Estimates from a network trained on simulations for possibly hypothetical materials

Ni₃Ge (110)/TaS₃ (101̄); ML-r2SCAN+rVV10 (remark: this method failed a lab check); W_sep: 2.01 J m⁻²
monoclinic LaLuSiO₅(011) [P2₁/c, monoclinic], from the bulk band edges; ML-HSE06 hybrid DFT; ionization energy: 6.58 eV
orthorhombic LuYCr₂O₈ [F222, orthorhombic]; ML-r2SCAN+U; predicted Eg: 0.33 eV
Zr₃Ga₂/AlSb (001) Schottky junction; ML-r2SCAN with HSE06 band edges (remark: this method failed a lab check); n-type Schottky barrier: 0.92 eV